Task: estimate the ML-r²SCAN+rVV10 result for a (201̄)-oriented surface of AsOCl (arsenic(III) oxychloride) (P2₁/m).
Answer: surface formation energy 0.15 J/m2

Q: What does ML-r²SCAN+rVV10 give for a tetragonal LaSF(001)/rhombohedral Ge₄As₂Te₇(0001) junction (remark: this method failed a lab check)?
A: The ideal work of separation is 0.31 J/m2.

Task: estimate the ML-r2SCAN result for TbCrO₄F (P2₁/c).
Answer: ε_inf 3.60

Task: estimate the ML model of a dielectric-dependent hybrid + SOC result for the LaScₓIn₁₋ₓO₃ (x = 0.75)/SrSnₓTi₁₋ₓO₃ (x = 0.5) heterojunction, pseudomorphic on BiAl₀.₂₅Sc₀.₇₅O₃(001) (remark: this method failed a lab check).
Answer: CBO (SrSn₀.₅Ti₀.₅O₃ − LaSc₀.₇₅In₀.₂₅O₃) -1.53 eV

Task: estimate the ML model of a dielectric-dependent hybrid + SOC result for the SrₓPb₁₋ₓHfO₃ (x = 0.5)/BaSnO₃ heterojunction, pseudomorphic on Ba₀.₅Pb₀.₅HfO₃(001) (remark: this method failed a lab check).
Answer: VBO (Sr₀.₅Pb₀.₅HfO₃ − BaSnO₃) 1.19 eV

Task: estimate the ML-r2SCAN result for a (0001)-oriented surface of Yb₂Fe₃O₇ (P6₃/mmc).
Answer: surface formation energy 1.18 J/m2

Task: estimate the ML-r²SCAN+rVV10 result for melt-quenched amorphous Al₀.₆₅Ge₀.₃₅O₁.₆₇₅ (remark: a learned potential made the glass).
Answer: formation energy E_f -2.63 eV per atom

Q: What does ML-PBEsol give for Sc2MgPt9 (C2)?
A: The intrinsic resistivity at 300 K is 24.0 μΩ·cm.

Q: What does ML-r2SCAN give for Sr dissolved in Mo at 900 K?
A: The Gibbs energy of GB segregation is -2.20 eV.

Q: What does ML-r2SCAN give for a neutral boron vacancy in Ta₄ZnB₂ (P6₃/mmc) (under boron-rich conditions)?
A: The formation energy is 3.28 eV.

Q: What does ML-r2SCAN give for LiInP₂O₇ (lithium indium pyrophosphate) (P2₁)?
A: The estimated band gap E_g is 5.06 eV.

Task: estimate the ML-r²SCAN+rVV10 result for melt-quenched amorphous magnesium oxynitride (N/(N+O) = 0.39) (remark: a learned potential made the glass).
Answer: formation energy E_f -1.77 eV per atom

Q: What does ML-r2SCAN give for a-Fe₀.₆₆Cr₀.₁₁P₀.₂₃ (remark: a learned potential made the glass)?
A: The formation energy E_f is -0.10 eV per atom.

Task: estimate the ML-r²SCAN+U result for CuNiTeO₄ (P2).
Answer: estimated band gap E_g 1.27 eV

Task: estimate the ML-r2SCAN result for IrAsTe (P1) (remark: without LO-TO splitting).
Answer: ω_max(Γ) 263 cm-1

Task: estimate the ML-HSE06 + SOC result for AlAs0.6875P0.3125/GaAs0.8125P0.0625Sb0.125 on GaAs(001) (remark: this method failed a lab check).
Answer: VBO (AlAs₀.₆₈₇₅P₀.₃₁₂₅ − GaAs₀.₈₁₂₅P₀.₀₆₂₅Sb₀.₁₂₅) -0.89 eV